Estimates, from a fitted model

Columns: ML-estimated volume modulus [GPa]; ML-estimated volume per atom [Å³/atom]
CaO7SeSn3: 98 14.49
PtF: 81 14.43
Rb2Ni(CO3)2: 41.8 14.54
PSb: 42.0 23.9
AuSbSn2: 61 25.3
RbTlC4N4: 9.5 22.3
TePSe3: 25.2 27.2
GdYO3: 144 14.51